Values estimated by a neural network for possibly hypothetical materials (not simulated directly)

We ran an ML model of a learned potential on amorphous Si17In5Te78 and found that its specific mass is 5.0 g cm⁻³.